Surrogate-model predictions

cubic LaTe (100)/cubic Ta (100); estimated r2SCAN+rVV10; work of interfacial separation: 2.12 J/m^2
tetragonal TaP (101)/tetragonal Zr5Te4 (110); estimated r2SCAN+rVV10; work of interfacial separation: 1.54 J/m^2
tetragonal CuAu (101)/cubic NiO (100); estimated r2SCAN+rVV10 (remark: this method failed a lab check: work of separation); work of interfacial separation: 1.28 J/m^2
tetragonal Pb2ZrTiO6 (110) [perovskite (100)]/tetragonal RbN3 (112); estimated r2SCAN+rVV10; work of interfacial separation: 0.81 J/m^2
Pm-3m NdHg(100) on Fm-3m InTe(100); estimated r2SCAN+rVV10; work of interfacial separation: 1.73 J/m^2
tetragonal Ti2N (210)/6H SiC (0001)A; estimated r2SCAN+rVV10 (remark: this method failed a lab check: work of separation); work of interfacial separation: 4.08 J/m^2
cubic ZnSe (100)/orthorhombic Cs2S3 (010); estimated r2SCAN+rVV10; work of interfacial separation: 0.6 J/m^2
orthorhombic LaInO3 (001)/orthorhombic Sb2Se3 (100); estimated r2SCAN+rVV10; work of interfacial separation: 0.59 J/m^2
Ag (111)/BaO (110) interface; estimated r2SCAN+rVV10 (remark: this method failed a lab check: a work of adhesion's change between two substrates); work of separation (WoS): 0.78 J/m^2
rhombohedral CsICl2 (01-12)/cubic Rb2S (111); estimated r2SCAN+rVV10; work of interfacial separation: 0.21 J/m^2
hexagonal Al5C3N (0001)/monoclinic Ta2O5 (100); estimated r2SCAN+rVV10; work of interfacial separation: 1.15 J/m^2
cubic Ca (111)/cubic V3Sb (110); estimated r2SCAN+rVV10; work of interfacial separation: 2.25 J/m^2
orthorhombic TaB (001)/orthorhombic PdSi (101); estimated r2SCAN+rVV10; work of interfacial separation: 3.99 J/m^2
cubic VRh3 (100)/tetragonal ZrO2 (100); estimated r2SCAN+rVV10 (remark: this method failed a lab check: work of separation); work of interfacial separation: 2.2 J/m^2
C2/m Nb2Se(001) on P63/mmc Co(0001); estimated r2SCAN+rVV10; work of interfacial separation: 2.09 J/m^2
hexagonal Mo2GaC (0001)/orthorhombic BaH2 (001); estimated r2SCAN+rVV10 (remark: this method failed a lab check: work of separation); work of interfacial separation: 1.98 J/m^2